Machine-learning estimates for possibly hypothetical materials

1. triclinic C₁₈H₁₄ClP (space group P1̄, triclinic): ML-r2SCAN+rVV10 mean electron effective mass 5.6 electron masses
2. monoclinic SrAsSe₃ (space group P2₁/c, monoclinic): ML-r2SCAN+rVV10 mean electron effective mass 1.41 electron masses
3. orthorhombic Ba₃In₃CoNi₂O₁₂ (space group Pmmn, orthorhombic): ML-r2SCAN+U mean electron effective mass 2.8 electron masses
4. (NH4)2CuF4·2H2O (space group C2/c): ML-r2SCAN+rVV10 mean electron effective mass 30 electron masses
5. orthorhombic CsUO₃Br (space group Pmmn, orthorhombic): ML-DFT-r2SCAN mean electron effective mass 23.4 electron masses
6. monoclinic C₈H₁₃PbO₂ (space group P2₁, monoclinic): ML-r2SCAN+rVV10 mean electron effective mass 2.76 electron masses
7. monoclinic Cs₆OS₂ (space group P2₁/c, monoclinic): ML-r2SCAN+rVV10 mean electron effective mass 0.41 electron masses
8. C5H8N6OS2 (space group P2): ML-r2SCAN+rVV10 mean electron effective mass 5.9 electron masses
9. monoclinic promethia: ML-DFT-r2SCAN mean electron effective mass 1.09 electron masses
10. Rb2Se (space group Pnma): ML-r2SCAN+rVV10 mean electron effective mass 0.28 electron masses
11. LiLuHgO3 (space group P21/m): ML-DFT-r2SCAN mean electron effective mass 0.81 electron masses
12. trigonal Ba₄Al₃Cd₃Hg₂Te₇P₃ (space group P321, trigonal): ML-r2SCAN+rVV10, without spin-orbit coupling, over all directions mean electron effective mass 0.41 electron masses